Properties predicted by machine learning for real and hypothetical materials (not first-principles results).

compound; symmetry; case; functional; remark; result
ThBe₉CuAs₆P₂; No. 166; -; ML-r2SCAN; -; energy of formation -0.35 eV/atom
Ca2Ru3PtSi4; P-4m2; -; ML-r2SCAN; -; bulk modulus 132 GPa
1L MoS₂ with an a-TaO₁.₅₂N₀.₆₅ overlayer; -; -; ML-r2SCAN with hybrid band edges; "a learned potential made the glass; this method failed a lab check"; electron barrier 0.68 eV
Zr2RuO6; Pbcn; -; ML-r2SCAN; -; predicted band gap 0.47 eV
amorphous SiO2/HfO2 with an oxide layer of 75% Lu and 25% Po; -; -; ML-r2SCAN; "a learned potential made the glass; this method failed a lab check; the HfO2 is largely crystalline"; threshold shift -0.614 V
La3CuGeS7; P63; at 300 K; ML-r2SCAN+rVV10; -; isotopically pure lattice thermal conductivity 2.82 W/(m K)
Y₃GeS₆; No. 36; -; ML-r2SCAN; -; phonon-limited resistivity at 300 K 105 μΩ cm
YCo₅(0001)/cubic TiO₂(110) stack; -; -; ML-r2SCAN+rVV10 with HSE06 band edges; this method failed a lab check; electron barrier 0.37 eV